1. cubic Sc12TiSn2Te3Pd27 in F-43m: ML-r2SCAN absorption of a small sphere in water (400 to 700 nm) 15 μm²/μm³
2. monoclinic Ba16Ti3Nb2Zn10Au24 in C2/m: ML-r2SCAN absorption of a small sphere in water (400 to 700 nm) 27 μm²/μm³
3. tetragonal BPd7Al2 in I4/mmm: ML-r2SCAN absorption of a small sphere in water (400 to 700 nm) 16 μm²/μm³
4. tetragonal Y3RhS2 in I4/mmm: ML-r2SCAN absorption of a small sphere in water (400 to 700 nm) 18 μm²/μm³
5. CaAsPd2Pt in P4/nmm: ML-r2SCAN absorption of a small sphere in water (400 to 700 nm) 20 μm²/μm³
6. BaIn3Au2 in P6/mmm: ML-r2SCAN absorption of a small sphere in water (400 to 700 nm) 20 μm²/μm³
7. monoclinic Mg2Co4Ir2C in C2: ML-r2SCAN absorption of a small sphere in water (400 to 700 nm) 15 μm²/μm³
8. hexagonal ordered Hf0.25Zr0.75 in P63/mmc: ML-r2SCAN absorption of a small sphere in water (400 to 700 nm) 11 μm²/μm³
9. tetragonal Rb3Ag2F7 in I4/mmm: ML-r2SCAN+rVV10 absorption of a small sphere in water (400 to 700 nm) 12 μm²/μm³
10. monoclinic Gd2Ga4Co8Ge3 in C2/m: ML-r2SCAN absorption of a small sphere in water (400 to 700 nm) 16 μm²/μm³
11. monoclinic Ag2Pd3Ta4 in C2/m: ML-r2SCAN absorption of a small sphere in water (400 to 700 nm) 15 μm²/μm³
12. orthorhombic Ti6Mo5Sc in Immm: ML-r2SCAN absorption of a small sphere in water (400 to 700 nm) 12 μm²/μm³
13. orthorhombic LaPtCuAl5 in Imm2: ML-r2SCAN absorption of a small sphere in water (400 to 700 nm) 12 μm²/μm³
14. LaPt5Al2 in Immm: ML-r2SCAN absorption of a small sphere in water (400 to 700 nm) 14 μm²/μm³
15. orthorhombic AgNbMoGa in Imma: ML-r2SCAN absorption of a small sphere in water (400 to 700 nm) 10 μm²/μm³
16. cubic ZrVCo4 in F-43m: ML-r2SCAN absorption of a small sphere in water (400 to 700 nm) 11 μm²/μm³
17. monoclinic SrZr3CS5 in P2/m: ML-r2SCAN absorption of a small sphere in water (400 to 700 nm) 12 μm²/μm³
18. tetragonal Y5Pd4Ca in P4/mmm: ML-r2SCAN absorption of a small sphere in water (400 to 700 nm) 36 μm²/μm³
19. monoclinic Ag3Au2In2 in C2/m: ML-r2SCAN absorption of a small sphere in water (400 to 700 nm) 15 μm²/μm³
20. W2Ru5Pd in I4/mmm: ML-r2SCAN absorption of a small sphere in water (400 to 700 nm) 6.6 μm²/μm³
21. rhombohedral AgGe2Sb in R-3m: ML-r2SCAN+rVV10 absorption of a small sphere in water (400 to 700 nm) 8.8 μm²/μm³
22. Y3Pd2Cu in P4/mmm: ML-r2SCAN absorption of a small sphere in water (400 to 700 nm) 32 μm²/μm³
23. orthorhombic ScLi3Bi4 in Fmmm: ML-r2SCAN+rVV10 absorption of a small sphere in water (400 to 700 nm) 18 μm²/μm³
24. monoclinic YTh3TlIrC4 in Cc: ML-r2SCAN absorption of a small sphere in water (400 to 700 nm) 16 μm²/μm³